Neural-network predictions for known or invented materials (not simulated directly).

When CsCuO [I41/acd] (at 300 K) is calculated with ML-r2SCAN+U, the isotopically pure κ<sub>ph</sub> is 1.09 W/(m·K).
We ran ML-r2SCAN+rVV10 on AgAlSiTe<sub>4</sub> [I-4, no. 82] (for T = 300 K) and found that its isotopically pure κ<sub>ph</sub> is 2.56 W/(m·K).
When BaCu<sub>2</sub>(BO<sub>3</sub>)<sub>2</sub> [C2/m, no. 12] (for T = 300 K) is calculated with ML-r2SCAN meta-GGA, the isotopically pure κ<sub>ph</sub> is 2.15 W/(m·K).
When La9Sc7O24 [P-1] is calculated with ML-r2SCAN meta-GGA, the Tr(κ<sub>L</sub>)/3 of the isotopically pure material at room temperature (BTE, r2SCAN functional) is 2.48 W/(m·K).
We ran ML-r2SCAN+rVV10 on defect chalcopyrite mercury indium selenide (for T = 300 K) and found that its isotopically pure κ<sub>ph</sub> is 1.58 W/(m·K).
When SrPb<sub>4</sub>O<sub>5</sub> [I4/m, no. 87] is calculated with ML-r2SCAN meta-GGA, the Tr(κ<sub>L</sub>)/3 of the isotopically pure material at room temperature (BTE, r2SCAN functional) is 2.07 W/(m·K).
When NaInP<sub>2</sub>O<sub>7</sub> [P2<sub>1</sub>/c, no. 14] (temperature: 300) is calculated with ML-r2SCAN meta-GGA, the Tr(κ<sub>L</sub>)/3 of the isotopically pure material at room temperature (BTE, r2SCAN functional) is 1.39 W/(m·K).
When Mg<sub>2</sub>CdTeSe<sub>2</sub> [Cmc2<sub>1</sub>, no. 36] is calculated with ML-r2SCAN+rVV10, the Tr(κ<sub>L</sub>)/3 of the isotopically pure material at room temperature (BTE, r2SCAN functional) is 4.7 W/(m·K).
When KVO<sub>3</sub> (potassium metavanadate) [Pbcm, no. 57] is calculated with ML-r2SCAN+rVV10, the Tr(κ<sub>L</sub>)/3 of the isotopically pure material at room temperature (BTE, r2SCAN functional) is 1.35 W/(m·K).
When CeHo<sub>3</sub>S<sub>6</sub> [P2<sub>1</sub>/m, no. 11] is calculated with ML-r2SCAN+rVV10, the Tr(κ<sub>L</sub>)/3 of the isotopically pure material at room temperature (BTE, r2SCAN functional) is 3.5 W/(m·K).
We ran ML-r2SCAN meta-GGA on PdPtSeS [P-1, no. 2] (temperature: 300) and found that its Tr(κ<sub>L</sub>)/3 of the isotopically pure material at room temperature (BTE, r2SCAN functional) is 19.7 W/(m·K).
We ran ML-r2SCAN meta-GGA on LaAgO<sub>4</sub> [C2/c, no. 15] (for T = 300 K) and found that its isotopically pure κ<sub>ph</sub> is 6.9 W/(m·K).